Estimates from a network trained on simulations for materials that may not exist.

[ML-r²SCAN+rVV10 with HSE06 band edges] Fm-3m PbS(100) on R-3c ScBO3(10-14): valence-band offset (PbS minus ScBO₃) = 3.42 eV
[ML-r²SCAN] (101̄0)-oriented Ti₃Se₃S surface [P6₃/m]: surface energy = 0.75 J m⁻²
[ML-HSE] ordered ZnTe₀.₂₅S₀.₇₅ [P4/mmm]: electronic dielectric constant = 6.12
[ML-r²SCAN] a-ZrO₂ with an IrRh overlayer (remark: a learned potential made the glass; this method failed a lab check): effective work function = 4.81 eV
[ML-r²SCAN+rVV10] TlAlSe2 [I4/mcm]: predicted energy gap = 0.86 eV
[ML-r²SCAN] Cr₂TiTe₄ [C2/m]: K_0 = 54 GPa
[ML-HSE] La₂YAs₃ [I4/mmm]: predicted energy gap = 0.00 eV
[ML-r²SCAN+rVV10] WSi-terminated W₅Si₃(110)/Ni(001) interface (remark: this method failed a lab check): interface separation energy = 5.01 J m⁻²